NbZn₄Rb₃S₈ in P2 by ML-r2SCAN => G-modulus 11.3 GPa